compound, symmetry, system, theory, remark, result
tetragonal ScRuSn4, I4/mcm, -, "ML-r2SCAN, quasi-harmonic to first order", -, r²SCAN orientation-averaged coefficient of linear thermal expansion at 300 K 13.6 ppm/°C
hexagonal CdTe, P63mc, "neutral V_Te, Te-rich regime", ML-r2SCAN+rVV10, -, E_f 2.81 eV
monoclinic Ba2Y2O5, C2/m, Ti_Y, ML-r2SCAN with HSE06 band edges, further charges may be stable, (0/−1) thermodynamic transition level above the valence band edge 4.55 eV
(211) tetragonal Mg3Ni4 surface, I4/mmm, -, ML-DFT (r2SCAN), -, surface energy σ 1.53 J/m2